Q: What does ML-DFT (r2SCAN) give for a (131)-oriented surface of Y₁₂Ga₃UO₂₈ (space group C2/m)?
A: The specific surface energy is 1.0 J/m2.